Every entry in this file is a machine-learned estimate of what the listed functional would return, not a calculated or measured result. Some random noise has been added.

This section concerns the Cu3Au(111)-on-rutile-type TiO2(110) interface carrying an amount of C equivalent to 0.19 ML (remark: this method failed a lab check: a work of adhesion's change between two substrates), whose impurity-modified work of separation in estimated r²SCAN+rVV10 is about 1.34 J/m2.
The value we adopt for the estimated r2SCAN segregation energy (minimum dopant energy over interface sites minus its energy within the semiconductor) of Te substituting for Si in the interfacial region of Mo2C/SiGe(001) (remark: an idealized interface) is about -2.2 eV.
We consider the dopant-decorated vacancy Sn2MgV in diamond-cubic Ge (Fd-3m), for which the estimated HSE06 overall cluster binding energy (all species neutral, positive when more stable than the fully separated parts) is 2.9 eV.
Next is an interface holding 11.5 B atoms per square nanometre between Bi(0001) and ThO2(111) (remark: this method failed a lab check: a work of adhesion's change between two substrates), where estimated r²SCAN+rVV10 puts the work of separation (relaxed separated slabs minus the joined interface, per unit area, with the impurity on its preferred side) at 0.8 J/m2.
The predicted segregation energy per dopant atom for an interface between Sc3In and Si(110) containing interstitial H (remark: an idealized interface), using estimated r2SCAN, is about -1.28 eV.
We consider F on Ge's site next to H on Si's site in zinc-blende SiGe (F-43m, an ordered alloy), for which the estimated HSE06 association energy (energy released on pairing) for neutral defects is 2.5 eV.
Based on estimated r²SCAN+rVV10, the interfacial work of separation for the interface between Hf(0001) and Hf-terminated HfB2(0001) containing 8.4e14 atoms/cm² of Mn (remark: this method has passed no lab check, and failed one on pairs that react) is estimated at 4.2 J/m2.
Entry for an overlayer of Pt(001) on C54-type TiSi2(001) with 4.3e14 Zr atoms per square centimetre at the buried interface (remark: this method has passed no lab check, and failed one on pairs that react): estimated r²SCAN+rVV10 relaxed work of separation (impurity left on the energetically preferred surface) = about 3.72 J/m2.
Our estimated r2SCAN estimate of the interfacial work of separation for Cr(110) in contact with TiB(101) across an interface containing 2.9 atoms/nm² of N (remark: not checked against measurements) is 3.7 J/m2.
Estimated HSE06 binding energy for neutral pair from neutral constituents (isolated defects minus complex) for a niobium–tantalum defect pair (Nb_Si–Ta_i) in zincblende SiGe (No. 216, modeled as an ordered alloy): 1.5 eV.
Based on estimated HSE06, the association energy for neutral defects (positive if bound) for Sn on In's site next to Sr on Ga's site in CuAu-I ordered InGaAs2 (P-4m2, an ordered alloy) is estimated at about 0.99 eV.
Modelling Ta on Ti's site next to interstitial Al in rutile TiO2 (P42/mnm) with estimated HSE06, one finds that the E$_{b}$ (neutral pair from neutral constituents, positive means attraction) is about -0.2 eV.
